Within ML-r2SCAN+rVV10, Tb4YMgCrS10 (P21/c, No. 14) is found to have a hole effective mass m_h* of 1.5 m₀.
O16H8Cl2S2 (Pnnm, No. 58) was studied in ML-r2SCAN+rVV10, where its hole effective mass m_h* equals 15 m₀.
Within ML-r2SCAN, Cd2SrMoO6 (C2/m, No. 12) is found to have a hole effective mass m_h* of 2.7 m₀.
Within ML-r2SCAN, averaged at 300 K, over all directions, CaZnS2 (I-42d) is found to have an average hole effective mass of 1.2 m₀.
Ni2MoO6 (C222) was studied in ML-r2SCAN+U+rVV10, where its hole effective mass m_h* equals 4 m₀.
Within ML-r2SCAN+rVV10, GdGaCl6 (C2) is found to have a hole effective mass m_h* of 2.7 m₀.
Fr8NaUCo3Cl21 (Pbcn, No. 60) was studied in ML-r2SCAN+U+rVV10, where its hole effective mass m_h* equals 20 m₀.
Within ML-r2SCAN+rVV10, Pb2MgSe3 (P-3m1, No. 164) is found to have a hole effective mass m_h* of 0.26 m₀.
BeNb2O6 (P-1, No. 2) was studied in ML-r2SCAN+U, where its hole effective mass m_h* equals 4 m₀.
SrTiTeO6 (P-31c, No. 163) was studied in ML-r2SCAN, where its hole effective mass m_h* equals 6 m₀.
Within ML-r2SCAN+U, LiFeTa(P2O7)2 (P1, No. 1) is found to have a hole effective mass m_h* of 43 m₀.
Li3BiF7 (Cm, No. 8) was studied in ML-r2SCAN, where its hole effective mass m_h* equals 7 m₀.
Within ML-r2SCAN, TbMoO4Cl (P-1, No. 2) is found to have a hole effective mass m_h* of 1.7 m₀.
Within ML-r2SCAN, Rb2CaTa2O7 (Imm2) is found to have a hole effective mass m_h* of 3 m₀.
CsK2InCl4 (P2/m, No. 10) was studied in ML-r2SCAN+rVV10, where its hole effective mass m_h* equals 5 m₀.
Ge15H13Cl3AmN3O (P-1, No. 2) was studied in ML-r2SCAN+rVV10, where its hole effective mass m_h* equals 9 m₀.
Within ML-r2SCAN+rVV10, BaCuAlSe3 (R3) is found to have a hole effective mass m_h* of 1.4 m₀.
Cs3Er2Br9 (R-3c, No. 167) was studied in ML-r2SCAN+rVV10, where its hole effective mass m_h* equals 2.0 m₀.
Within ML-r2SCAN+rVV10, Sr2MgBr6 (P21/c) is found to have a hole effective mass m_h* of 4 m₀.
Within ML-r2SCAN+U+rVV10, Cs2NaCoCl6 (Immm, No. 71) is found to have a hole effective mass m_h* of 3 m₀.
Within ML-r2SCAN+rVV10, C12H8MnN2O4 (C2/c, No. 15) is found to have a hole effective mass m_h* of 21 m₀.
RbPaV2O7 (P4/mmm, No. 123) was studied in ML-r2SCAN, where its hole effective mass m_h* equals 7 m₀.
Within ML-r2SCAN, MgHgTeS (P3m1) is found to have a hole effective mass m_h* of 0.6 m₀.
Mg3Mo2H18 (P-3) was studied in ML-r2SCAN, where its hole effective mass m_h* equals 2.6 m₀.
H4C12Br2ClF5 (R-3, No. 148) was studied in ML-r2SCAN+rVV10, where its hole effective mass m_h* equals 5 m₀.
Within ML-r2SCAN, KZn4(PS4)3 (Pccn, No. 56) is found to have a hole effective mass m_h* of 2.3 m₀.
PbGe2Br6 (C2/m) was studied in ML-r2SCAN+rVV10, where its hole effective mass m_h* equals 1.4 m₀.
H10C10BrCl (I4/mcm, No. 140) was studied in ML-r2SCAN+rVV10, where its hole effective mass m_h* equals 4 m₀.
Within ML-r2SCAN+rVV10, InSeI (Pmmn, No. 59) is found to have a hole effective mass m_h* of 0.7 m₀.
Within ML-r2SCAN+rVV10, K2CuAlAs2 (Cc, No. 9) is found to have a hole effective mass m_h* of 0.7 m₀.
Within ML-r2SCAN, Dy(OH)3 (P63/m, No. 176) is found to have a hole effective mass m_h* of 1.2 m₀.
BiPS4 (Pmn21, No. 31) was studied in ML-r2SCAN, where its hole effective mass m_h* equals 1.7 m₀.